Estimates from a network trained on simulations for possibly hypothetical materials (not first-principles results):

With ML-DFT-r2SCAN, we obtain for the (010) MnHf2Si surface [Cmcm] a specific surface energy of 2.0 J m⁻².
Calculations on a Ge_i center in CdHg7Cu16Ge8S32 [Cm] with ML-r2SCAN with HSE06 band edges (remark: further charges may be stable) yield an acceptor ionization energy (-1/0) of 1.2 eV.